calcium lanthanum platinum phosphide CaLaPt2P2 (P-3m1, #164)
functional: ML-HSE
predicted bandgap: 0.00 eV